# Learned estimates of DFT results for known or invented materials (not calculations)

Compound  Symmetry  System  Functional  Remark  Result
In$_{0.5625}$Ga$_{0.4375}$As$_{0.0625}$Sb$_{0.9375}$/In$_{0.0625}$Al$_{0.9375}$As$_{0.25}$Sb$_{0.75}$ heterojunction, pseudomorphic on GaSb(001)  -  -  ML-HSE06 + SOC  this method failed a lab check  conduction band offset (In$_{0.0625}$Al$_{0.9375}$As$_{0.25}$Sb$_{0.75}$ relative to In$_{0.5625}$Ga$_{0.4375}$As$_{0.0625}$Sb$_{0.9375}$) 0.56 eV
TlYSe$_{4}$  P2$_{1}$/c  -  ML-DFT-r2SCAN  -  high-frequency dielectric constant ε$_{∞}$ (r2SCAN) 9.1
Sr2Ni5Ga4  Fmmm  -  ML-DFT-HSE06  -  predicted energy band gap 0.00 eV
HfSi2 on CdSe(000-1)  -  -  ML-DFT-r2SCAN  -  specific interfacial energy -0.43 J m-2
HfPd$_{9}$Zn$_{2}$  P4/mmm  -  ML-DFT-r2SCAN  -  ħω_p 4.08 eV
Ti5Ga5Cu6Ge4  I4/mmm  -  ML-DFT-r2SCAN  -  E$_{form}$ -0.36 eV atom⁻¹
Al (001)/YAlO$_{3}$ (010) interface  -  -  ML-r2SCAN+rVV10 with HSE06 band edges  -  n-type barrier height 3.20 eV
HfN contact on Si (110)  -  -  ML-r2SCAN with HSE06 band edges  this method failed a lab check  n-type barrier height 0.51 eV
NbN (100)/monolayer WSe$_{2}$ contact  -  -  ML-r2SCAN+rVV10  -  work of separation without relaxation 0.89 J m-2
Si13H17BrO4  P-1  -  ML-r2SCAN+rVV10  -  effective mass of electrons 3.2 m_0
NaZn$_{2}$AlTe$_{4}$  I$\bar{4}$  -  ML-r2SCAN+rVV10  without LO-TO splitting  highest-frequency Γ mode without LO–TO splitting 304 cm⁻¹
Sc$_{2}$O$_{2}$Se  P$\bar{3}$m1  O vacancy ($\mathrm{V_{O}}$), at the chemical potential limit most favorable to the defect  ML-r2SCAN with HSE06 band edges  further charges may be stable  formation energy with the Fermi level at midgap 0.29 eV
LuFe$_{3}$Be$_{2}$  P6/mmm  (11$\bar{2}$0) slab  ML-DFT-PBEsol  -  surface energy per unit area 2.51 J m-2
Hf$_{4}$CP$_{3}$  R$\bar{3}$m  (01$\bar{1}$5) slab  ML-r2SCAN+rVV10  -  workfunction 3.82 eV
In$_{4}$SiNiMo  P$\bar{6}$m2  (20$\bar{2}$1) slab  ML-DFT-r2SCAN  -  H adsorption energy (r2SCAN) -0.46 eV
Ba$_{3}$Al$_{3}$As$_{5}$  R$\bar{3}$c  K incorporated on the Ba sublattice ($\mathrm{K_{Ba}}$), at the chemical potential limit most favorable to the defect  ML-r2SCAN+rVV10 with HSE06 band edges  further charges may be stable  formation energy with the Fermi level at midgap -0.24 eV